Calculated results with some random noise added

We ran approximate HSE on Cl on O's site next to F on O's site in monoclinic ZrO2 (P21/c) and found that its binding energy of the complex ((Cl(O)–F(O))^+ from Cl(O)^0 + F(O)^+, energy released on pairing) is 0.06 eV.
We ran approximate HSE on the (C(N)–H(i)) defect complex in w-AlN and found that its binding energy of the complex ((C(N)–H(i))^2- from C(N)^- + H(i)^-, energy released on pairing) is -0.56 eV.
When the (V(Sb)–H(i)) defect complex in cubic GaSb is calculated with approximate HSE (remark: v_Sb–H_i(-1) can rearrange into a lower defect; v_Sb–H_i can rearrange into a lower defect; v_Sb(-1) can rearrange into a lower defect; v_Sb can rearrange into a lower defect; the host may rearrange around H_i(-1)), the binding energy of the complex (Fermi energy at the conduction band edge, energy released on pairing) is 1.36 eV.
We ran approximate HSE on the (Fe(Ga)–Ga(i)) defect complex in wurtzite GaN (remark: Fe_Ga–Ga_i(+1) has rearranged away from the named sites) and found that its binding energy of the complex ((Fe(Ga)–Ga(i))^+ from Fe(Ga)^0 + Ga(i)^+, energy released on pairing) is 3.11 eV.
When P on Ge's site next to a vacancy of Ge in diamond-cubic Ge (Fd-3m) is calculated with approximate HSE, the binding energy of the complex ((P(Ge)–V(Ge))^- from P(Ge)^+ + V(Ge)^2-, energy released on pairing) is 0.95 eV.
We ran approximate HSE on the (Sc(Hf)–Y(Hf)) defect complex in o-HfO2 (Pca2_1, orthorhombic) and found that its binding energy of the complex ((Sc(Hf)–Y(Hf))^2- from Sc(Hf)^- + Y(Hf)^-, energy released on pairing) is 0.07 eV.
When the (Ga(Si)–Sn(Si)) defect complex in α-quartz SiO2 (P3_221, trigonal) is calculated with approximate HSE (remark: the host may rearrange around Ga_Si–Sn_Si(+1)), the binding energy of the complex ((Ga(Si)–Sn(Si))^+ from Ga(Si)^+ + Sn(Si)^0, energy released on pairing) is -0.29 eV.
We ran approximate HSE on vanadium at the silicon position neighboring the fluorine interstitial in 4H-SiC and found that its binding energy of the complex (Fermi energy at the conduction band edge, energy released on pairing) is 0.25 eV.
We ran approximate HSE on the (Si(C)–H(i)) defect complex in diamond (C) (remark: Si_C–H_i(0) is lower with its parts further apart) and found that its binding energy of the complex (neutral defects, energy released on pairing) is -0.65 eV.
We ran approximate HSE on the (Mo(W)–V(Se)) defect complex in 2H-WSe2 and found that its binding energy of the complex ((Mo(W)–V(Se))^- from Mo(W)^0 + V(Se)^-, energy released on pairing) is 0.48 eV.
When the (C(O)–Sr(Hf)) defect complex in ordered Hf0.5Zr0.5O2 (Pc, monoclinic) (alloy in an ordered configuration) is calculated with approximate HSE (remark: C_O–Sr_Hf(+4) may not be converged; the host may rearrange around C_O(+6); C_O(+6) may not be converged), the binding energy of the complex ((C(O)–Sr(Hf))^4+ from C(O)^6+ + Sr(Hf)^2-, energy released on pairing) is 2.56 eV.
We ran approximate HSE on B on Si's site next to Bi on Si's site in diamond cubic Si (Fd-3m) and found that its binding energy of the complex (Fermi energy at the conduction band edge, energy released on pairing) is 0.56 eV.